# Machine-learning estimates for known or invented materials (not calculations)

ML-HSE06+D3 run on HfMoSe4 (P21) finished: ΔHf = -1.1 eV/atom
ML-r²SCAN run on hexagonal intermetallic FeAg6Sc (P-6m2, no. 187) finished: shear modulus of elasticity = 31 GPa